Estimates from a network trained on simulations (not calculations):

Formula, Space group, Method, Electron polaron binding energy [meV]
TaBa3As3O, "P63mc, no. 186", ML-r2SCAN+rVV10 and r2SCAN, 31
Sb3Ir3Se2S, "C2/m, no. 12", ML-r²SCAN, 10
Bi4AgCsTe2Se6, "P2/c, no. 13", ML-r2SCAN+rVV10 and r2SCAN, 13
CaMg2LaP3, "P63/mmc, no. 194", ML-r²SCAN, 36
Zn3CdTe4, "P-43m, no. 215", ML-r2SCAN+rVV10 and r2SCAN, 6
InRb3O3, "I-43m, no. 217", ML-r²SCAN, 101
POF3, P1, ML-r2SCAN+rVV10 and r2SCAN, 182
KHgSbS3, C2/c, ML-r2SCAN+rVV10 and r2SCAN, 49
LiCs2PO4, "Cmc21, no. 36", ML-r²SCAN, 129
ZnCd2Se3, "Imm2, no. 44", ML-r2SCAN+rVV10 and r2SCAN, 9
Ga2Sb2Te3S3, "Pc, no. 7", ML-r2SCAN+rVV10 and r2SCAN, 20
Y4Ag3Sn3H5Os, "P-1, no. 2", ML-r²SCAN, 24
Ho4Y4La8S21O3, "C2, no. 5", ML-r²SCAN, 96
dysprosium niobate, "I41/amd, no. 141", ML-r²SCAN, 178
NbBa2N3, "C2/c, no. 15", ML-r²SCAN, 93
PaLi2GeBr8, "P-1, no. 2", ML-r2SCAN+rVV10 and r2SCAN, 128